# Estimates from a network trained on simulations for possibly hypothetical materials (not simulated directly)

With ML-DFT (r2SCAN), we obtain for NiV3F7 in Cm a vibrational free energy at 298 K of 19 meV atom⁻¹. Calculations on Ga2Y6PtO8 in Fm-3m with ML-DFT (r2SCAN) yield a below-gap reflectance of 0.196.